# Values estimated by a neural network for known or invented materials (not simulated directly)

ML-r2SCAN+rVV10 run on Ni6InBi (No. 123) finished: K_0 = 172 GPa